{"formula": "In2AgCu", "sg": "Amm2", "case": "neutral missing copper atom, Cu-rich limit", "xc": "ML-r²SCAN", "energy of formation [eV]": 0.10}
{"formula": "GaMn6C4", "sg": "P6_3/mmc", "case": "neutral missing gallium atom, Ga-rich limit", "xc": "ML-r²SCAN", "energy of formation [eV]": 1.70}
{"formula": "MgTlKSe2", "sg": "I-4m2", "case": "neutral missing selenium atom, Se-rich limit", "xc": "ML-HSE06", "energy of formation [eV]": 3.39}
{"formula": "Re3Ge", "sg": "P63/mmc", "case": "neutral Re vacancy, Re-rich", "xc": "ML-r²SCAN", "energy of formation [eV]": 0.86}
{"formula": "AgIn5Hf2Ac8O24", "sg": "R-3", "case": "neutral missing oxygen atom, O-rich limit", "xc": "ML-r²SCAN", "energy of formation [eV]": 4.49}
{"formula": "Y2Ge5", "sg": "P2_1/c", "case": "neutral missing yttrium atom, Y-rich limit", "xc": "ML-r²SCAN", "energy of formation [eV]": 3.97}
{"formula": "AcScO3", "sg": "R-3c", "case": "neutral missing oxygen atom, O-rich limit", "xc": "ML-r2SCAN+rVV10", "energy of formation [eV]": 7.05}
{"formula": "Au3Pt2Ba2", "sg": "I2_13", "case": "neutral missing platinum atom, Pt-rich limit", "xc": "ML-r²SCAN", "energy of formation [eV]": 0.78}
{"formula": "Y10Te6IrPd3", "sg": "Cmmm", "case": "neutral missing iridium atom, Ir-rich limit", "xc": "ML-r2SCAN+rVV10", "energy of formation [eV]": 2.97}
{"formula": "TiY12O20", "sg": "I23", "case": "neutral missing titanium atom, Ti-rich limit", "xc": "ML-r²SCAN", "energy of formation [eV]": 14.21}
{"formula": "Cr10MoC3", "sg": "Fm-3m", "case": "neutral missing molybdenum atom, Mo-rich limit", "xc": "ML-r²SCAN", "energy of formation [eV]": 2.22}
{"formula": "Pd3Sb2As", "sg": "Cmc2_1", "case": "neutral missing antimony atom, Sb-rich limit", "xc": "ML-r²SCAN", "energy of formation [eV]": 1.31}
{"formula": "CrPt3O8", "sg": "P6_3mc", "case": "neutral missing oxygen atom, O-rich limit", "xc": "ML-r²SCAN", "energy of formation [eV]": 1.85}
{"formula": "Sn3Ni2O8", "sg": "C2/m", "case": "neutral missing oxygen atom, O-rich limit", "xc": "ML-r²SCAN", "energy of formation [eV]": 3.94}
{"formula": "GaRhTa", "sg": "P6_3/mmc", "case": "neutral missing tantalum atom, Ta-rich limit", "xc": "ML-r²SCAN", "energy of formation [eV]": 1.39}
{"formula": "Ti2CrNiAgO9", "sg": "Pmna", "case": "neutral O vacancy, O-rich", "xc": "ML-r²SCAN", "energy of formation [eV]": 0.56}
{"formula": "TaCa2N3", "sg": "C2/c", "case": "neutral missing calcium atom, Ca-rich limit", "xc": "ML-r²SCAN", "energy of formation [eV]": 5.94}
{"formula": "Ir2Ba4O9", "sg": "P321", "case": "neutral missing oxygen atom, O-rich limit", "xc": "ML-r²SCAN", "energy of formation [eV]": 2.69}
{"formula": "Sr3Y4Zr18Sc2N27", "sg": "R-3m", "case": "neutral N vacancy, N-rich", "xc": "ML-r²SCAN", "energy of formation [eV]": 3.20}
{"formula": "AgThCu2", "sg": "Fm-3m", "case": "neutral missing copper atom, Cu-rich limit", "xc": "ML-r²SCAN", "energy of formation [eV]": 0.40}
{"formula": "RuTaSrO6", "sg": "P6_3/mmc", "case": "neutral missing oxygen atom, O-rich limit", "xc": "ML-r²SCAN", "energy of formation [eV]": 3.41}
{"formula": "Mo2ZrO6", "sg": "Pbcn", "case": "neutral missing zirconium atom, Zr-rich limit", "xc": "ML-r²SCAN", "energy of formation [eV]": 7.91}
{"formula": "Bi21Fe3Sc7Se46", "sg": "R3m", "case": "neutral missing selenium atom, Se-rich limit", "xc": "ML-r2SCAN+rVV10", "energy of formation [eV]": 1.01}
{"formula": "VP4O12", "sg": "C2/m", "case": "neutral missing oxygen atom, O-rich limit", "xc": "ML-r2SCAN+rVV10", "energy of formation [eV]": 2.61}
{"formula": "Ta2B2As", "sg": "R-3m", "case": "neutral missing tantalum atom, Ta-rich limit", "xc": "ML-r²SCAN", "energy of formation [eV]": 2.27}
{"formula": "Ag6GeO8S", "sg": "I4_1/amd", "case": "neutral missing oxygen atom, O-rich limit", "xc": "ML-r²SCAN", "energy of formation [eV]": 2.13}
{"formula": "InK5Se4", "sg": "P2_1/m", "case": "neutral missing selenium atom, Se-rich limit", "xc": "ML-r2SCAN+rVV10", "energy of formation [eV]": 2.73}
{"formula": "NbMgSc3P5", "sg": "P6_3mc", "case": "neutral missing niobium atom, Nb-rich limit", "xc": "ML-r²SCAN", "energy of formation [eV]": 3.99}
{"formula": "AgCrAl6HfS13", "sg": "P3m1", "case": "neutral missing sulfur atom, S-rich limit", "xc": "ML-r²SCAN", "energy of formation [eV]": 2.14}
{"formula": "Bi2La4Sb", "sg": "I-42d", "case": "neutral missing bismuth atom, Bi-rich limit", "xc": "ML-r²SCAN", "energy of formation [eV]": 3.85}
{"formula": "CaTiO3", "sg": "R3m", "case": "neutral Ti vacancy, Ti-rich", "xc": "ML-r²SCAN", "energy of formation [eV]": 14.26}
{"formula": "Al4Fe17U6Si3", "sg": "Fmm2", "case": "neutral missing iron atom, Fe-rich limit", "xc": "ML-r²SCAN", "energy of formation [eV]": 1.00}